# Machine-learning estimates for possibly hypothetical materials (not calculations)

glassy SnO₂–Ga₂O₃–Ta₂O₅ (85.7 mol% SnO₂, 9.7 mol% Ga₂O₃, 4.6 mol% Ta₂O₅) by ML-r²SCAN+rVV10 (remark: a learned potential made the glass) => elastic modulus (E) 127 GPa